Machine-learning estimates, not calculations

compound & space group & system & functional & remark & result \\
\hline
θ-Al2O3 & - & Ge atom occupying an Al lattice site neighboring the O self-interstitial (Ge(Al)–O(i)) & ML-estimated HSE & shallow levels aren't counted & (1-/3-) transition level above the valence band 6.05 eV \\
wurtzite GaN & P63mc & Fe on Ga's site next to interstitial Co & ML-estimated HSE & shallow levels aren't counted & (1+/0) donor level above the valence band 2.16 eV \\
C-type O3Sc2 & - & Lu atom occupying a Sc lattice site neighboring a Si atom occupying a Sc lattice site (LuSc–SiSc) & ML-estimated HSE & shallow levels aren't counted & (2+/1+) double donor level above the valence band 0.27 eV \\
wurtzite AlN & P63mc & Zr on Al's site next to interstitial C & ML-estimated HSE & shallow levels aren't counted & (2+/1+) double donor level above the valence band 1.53 eV \\
monoclinic HfO2 & #14 & Co interstitial neighboring the F interstitial (Co(i)–F(i)) & estimated HSE & shallow levels aren't counted & (1-/2-) double acceptor level above the valence band 5.23 eV \\
4H-SiC & P63mc & vanadium (V, which isn't a vacancy) on Si's site next to interstitial Co & surrogate HSE & shallow levels aren't counted & (2+/1+) double donor level above the valence band 0.66 eV \\
sinoite (N2OSi2) & - & Se atom occupying a N lattice site neighboring a Si vacancy (SeN–VSi) & ML-HSE & shallow levels aren't counted & (0/1-) acceptor level above the valence band 2.71 eV \\
MgO & - & Ga atom occupying a Mg lattice site neighboring the vanadium interstitial & surrogate HSE & shallow levels aren't counted & (1+/0) donor level above the valence band 5.04 eV \\
HfSiO4 & I41/amd & Ga on Hf's site next to interstitial Hf & ML-predicted HSE & shallow levels aren't counted & (3+/2+) triple donor level above the valence band 3.95 eV \\
monoclinic O2Zr & #14 & B atom occupying a Zr lattice site neighboring the F interstitial (B(Zr)–F(i)) & surrogate HSE & shallow levels aren't counted & (0/2-) transition level above the valence band 1.83 eV \\
alpha-OSn & #129 & B atom occupying a Sn lattice site neighboring a Ga atom occupying a Sn lattice site (BSn–GaSn) & ML-estimated HSE & shallow levels aren't counted & (1+/0) donor level above the valence band 0.07 eV \\
CuAu-I ordered In0.5Ga0.5As & #115 & Na atom occupying a Ga lattice site neighboring a Ti atom occupying an In lattice site (NaGa–TiIn), atomically ordered alloy & ML-estimated HSE & shallow levels aren't counted & (0/1-) acceptor level above the valence band 0.02 eV \\